Estimated by a model fitted to DFT

Formula	Space group	System	Theory	Remark	Result
hafnium zirconate	Pc	sulfur–fluorine complex (S_O–F_i), an ordered alloy	ML-HSE06	shallow levels aren't counted	(−/+) charge transition level above the VBM 2.56 eV
boron nitride	F-43m	iron–potassium complex (Fe_B–K_B)	ML-HSE06	shallow levels aren't counted	(0/+) charge transition level above the VBM 0.94 eV
bixbyite diindium trioxide	-	bromine–zinc complex (Br_O–Zn_In)	ML-HSE06	shallow levels aren't counted	(0/+) charge transition level above the VBM 0.84 eV
indium gallium zinc oxide	P2/m	manganese–manganese complex (Mn_Ga–Mn_i), an ordered alloy	surrogate HSE06	shallow levels aren't counted	(3+/4+) charge transition level above the VBM 0.38 eV
gallium mononitride	-	chlorine–indium complex (Cl_N–In_Ga)	ML-HSE06	shallow levels aren't counted	(0/2+) charge transition level above the VBM 2.89 eV
cubic yttrium sesquioxide	-	beryllium–vacancy complex (Be_Y–Va_O)	estimated HSE06	shallow levels aren't counted	(+/2+) charge transition level above the VBM 0.8 eV
hafnium(IV) silicate	I4_1/amd	indium–silicon complex (In_Hf–Si_Hf)	surrogate HSE06	shallow levels aren't counted	(+/2+) charge transition level above the VBM 0.12 eV
aluminium nitride	-	lanthanum–silicon complex (La_Al–Si_N)	ML-HSE06	shallow levels aren't counted	(0/+) charge transition level above the VBM 2.45 eV
monoclinic hafnium(IV) oxide	P2_1/c	lanthanum–lithium complex (La_Hf–Li_Hf)	ML-estimated HSE06	shallow levels aren't counted	(0/+) charge transition level above the VBM 0.51 eV
monoclinic gallium sesquioxide	-	hydrogen–lithium complex (H_i–Li_i)	ML-predicted HSE06	shallow levels aren't counted	(0/2+) charge transition level above the VBM 4.06 eV
α-quartz silicon(IV) oxide	P3_221	complex of carbon replacing oxygen and vanadium at an interstitial site	ML-HSE06	shallow levels aren't counted	(−/0) charge transition level above the VBM 5.77 eV
rhombohedral LaAlO3	R-3c	Ag on Al's site next to Ca on La's site	estimated HSE06	shallow levels aren't counted	(3−/2−) charge transition level above the VBM 1.72 eV
4H-carborundum	-	complex of vanadium replacing carbon and a vacant carbon site	estimated HSE06	shallow levels aren't counted	(2−/−) charge transition level above the VBM 2.84 eV
monoclinic ZrO2	P21/c	Cd on Zr's site next to Sc on Zr's site	ML-predicted HSE06	shallow levels aren't counted	(0/+) charge transition level above the VBM 0.45 eV
diamond (carbon)	-	silver–tin complex (Ag_C–Sn_C)	estimated HSE06	shallow levels aren't counted	(−/0) charge transition level above the VBM 1.81 eV
elemental silicon	-	manganese–manganese complex (Mn_i–Mn_i)	ML-estimated HSE06	shallow levels aren't counted	(0/+) charge transition level above the VBM 0.87 eV